Estimates, from a fitted model

# ML-estimated enthalpy of formation ΔH_f [eV atom⁻¹]; ML-estimated average atomic volume [Å³]
PoS2 is -0.05, 25.9
NiTh2 is -0.32, 25.1
PaF5 [C2/m] is -3.87, 15.19
NiPuO3 [Pnma, no. 62] is -2.57, 11.50
UNdSe is -1.25, 25.9
K2Na2Er2U2O11 is -3.11, 14.95
UBi3 is -0.32, 29.1
ThPt3 [P63/mmc, no. 194] is -1.05, 18.43
U2NClO4F10 is -2.56, 16.19
PuTe2MoO9 is -1.97, 14.55
Mg3U5 is 0.04, 23.8
UB2Pt3 is -0.49, 13.98
NpS3 is -1.34, 21.9
AcF2 is -3.89, 18.40
PuTl5Cl15 is -1.20, 30.1
orthorhombic perovskite strontium plutonate is -3.45, 15.41
Ba3UO6 is -3.34, 18.19
SrPu2 is -0.06, 35.5
UAl2 is -0.31, 19.94
UFeS4 [Pbcn, no. 60] is -1.12, 20.2
Pu1.04NbAl0.96 is -0.32, 20.1
Sm2Th2O7 is -4.03, 14.97
U0.73Ti2.27O6 is -3.39, 11.71
Fr2PdBr6 is -1.14, 34.0